Estimates for ideal, clean interfaces

Q: What does ML-estimated r2SCAN+rVV10 give for P-6m2 TaN(10-10) on Im-3m K(100)?
A: The interface separation energy is 1.08 J m⁻².

Task: estimate the ML-estimated r2SCAN+rVV10 result for R-3c InF3(01-12) on R-3m Ba3As2O8(0001).
Answer: interface separation energy 0.37 J m⁻²

Task: estimate the ML-estimated r2SCAN+rVV10 result for the rhombohedral NaInSe2(10-14)/cubic InP(110) interface.
Answer: interface separation energy 0.6 J m⁻²

Q: What does ML-estimated r2SCAN+rVV10 give for the SiC(110) (F-43m)/rhombohedral LiRhO2(10-14) interface?
A: The interface separation energy is 3.66 J m⁻².

Task: estimate the ML-estimated r2SCAN+rVV10 result for the hexagonal PtSb(10-11)/hexagonal PtSn(10-11) interface.
Answer: interface separation energy 2.74 J m⁻²

Q: What does ML-estimated r2SCAN+rVV10 give for Pb(111)/Nb2C(01−11) (remark: this method has passed no lab check, and failed one on pairs that react)?
A: The work of interfacial separation per unit area is 1.9 J m⁻².

Q: What does ML-estimated r2SCAN+rVV10 give for P4/nmm BiOBr(001) on F-43m CdTe(110)?
A: The interface separation energy is 0.17 J m⁻².

Q: What does ML-estimated r2SCAN+rVV10 give for Sb(0001)/rutile-type GeO2(101) (remark: this method failed a lab check: a work of adhesion's change between two substrates)?
A: The work of interfacial separation per unit area is 0.38 J m⁻².